Estimates, from a fitted model

Each compound, then its ML-estimated melting temperature [K]
antimony pentabromide (SbBr5): 317
Gd3IO6: 2065
Cs0.92Sb1.08: 857
Cs2MgSi5O12: 1468
CsTlCl4: 599
GeSi2I12: 420
Dy26Be9Sb8: 1695
PdBa: 1215
Cs3P7: 858
K2Pt3Cl14: 567
Mn2WO6: 1806
K3Co7O12: 1543
YMg8Ni12: 1264
OBrN: 263
ErTiPRu2: 1987
technetium tetrafluoride (TcF4): 685
RbSe: 883
Br2O7: 260
LiP2SrYb: 1593
strontium trisulfide (SrS3): 1068
Tl2TeCI10: 468
CaCsI3: 925
Rb4PdBr8: 688
CuSb(PS3)2: 768